Output of a DFT surrogate for materials that may not exist (not first-principles results).

formula, symmetry, system, method, remark, result
Ca5Sn2As6, Pbam, Co-for-Sn substitution, ML-r²SCAN+rVV10 with HSE06 band edges, further charges may be stable, (0/-) charge transition level above the VBM 0.16 eV
"B-Al-O-N glass (cation ratio B:Al = 55:45, N/(N+O) = 0.24)", -, -, ML-r²SCAN+rVV10, a learned potential made the glass, elastic modulus (E) 109 GPa
fcc Cu, -, isolated Ge solute atom, ML-DFT-r2SCAN, -, E_sol relative to the pure solute element 0.05 eV
Ba2Mg4GaSi3, P-4m2, -, ML-DFT-r2SCAN, -, Drude plasma frequency 3.60 eV
"indium tin aluminum oxide glass (Sn/(In+Sn+Al) = 0.04, Al/(In+Sn+Al) = 0.03)", -, -, ML-DFT-r2SCAN, a learned potential made the glass, static dielectric constant 15.9
GaZnWOx glass (Ga:Zn:W = 44:35:21), -, -, ML-r²SCAN+rVV10, a learned potential made the glass, E_form -1.95 eV per atom
LaNi2Si6, Immm, -, ML-DFT-r2SCAN, -, formation energy per atom -0.41 eV per atom
"Ba0.5Pb0.5Hf0.25Ti0.75O3–LaGaxSc1−xO3 (x = 0.25) heterointerface, pseudomorphic on BiSc0.75In0.25O3(001)", -, -, an ML model of a dielectric-dependent hybrid+SOC, this method failed a lab check, band offset CBM(LaGa0.25Sc0.75O3) − CBM(Ba0.5Pb0.5Hf0.25Ti0.75O3) 2.96 eV
"MgF2(110) [P42/mnm] covered by TaMoN(001) [P4/nmm], lattice match 3", -, -, ML-r²SCAN+rVV10, this method failed a lab check, work of separation W_sep 0.76 J m⁻²
R-3m KErTe2(10-14) on P42/mnm SnO2(100), -, -, ML-r²SCAN+rVV10 with HSE06 band edges, 4f levels left out, band offset VBM(KErTe2) − VBM(SnO2) 3.36 eV
Rb9In5As8, Ccce, -, ML-r²SCAN+rVV10, -, bulk modulus B 22.6 GPa
Cs2Mg7In6SnS19, F-43m, -, ML-DD-r²SCANH with spin-orbit coupling, -, predicted E_gap 2.80 eV
amorphous Al55B41Ni4 oxide, -, -, ML-r²SCAN+rVV10, a learned potential made the glass, E_form -2.89 eV per atom
(212)-oriented FeGa2Se4 surface, P-42m, -, ML-DFT-r2SCAN, -, surface energy σ 0.50 J m⁻²
Ag, P63/mmc, dilute Cu solute, ML-DFT-r2SCAN, -, E_sol relative to the pure solute element 0.44 eV
Sc4Co2N5, P2/m, -, ML-DFT-r2SCAN, -, predicted E_gap 0.00 eV
(01-12)-oriented La2Cu4GaAl surface, P-3m1, -, ML-DFT-r2SCAN, -, electron work function 3.35 eV
ZrHfAlOx glass (Zr:Hf:Al = 39:34:27), -, -, ML-r²SCAN+rVV10, a learned potential made the glass, density 6.47 g cm⁻³
Sr(OH)Br, Pnma, -, ML-DFT-r2SCAN, without LO-TO splitting, ω_max(Γ) 3775 cm-1
Ba3ZnGe4, P21/c, -, ML-DFT-r2SCAN, -, predicted E_gap 0.00 eV
MnTeO bilayer, -, -, ML-r²SCAN+rVV10, this method failed a lab check, ideal work of separation 0.372 J m⁻²
AlMoO3, P21/m, (100) surface, ML-DFT-r2SCAN, -, surface energy σ 0.99 J m⁻²
YSF(0001) [P63/mmc]/La2O3(0001) [P-3m1] interface, -, -, ML-r²SCAN+rVV10 with HSE06 band edges, -, band offset VBM(YSF) − VBM(La2O3) 0.46 eV
Li2S(111) [Fm-3m]/AlN(10-10) [P63mc] interface, -, -, ML-r²SCAN+rVV10 with HSE06 band edges, -, band offset VBM(Li2S) − VBM(AlN) 0.14 eV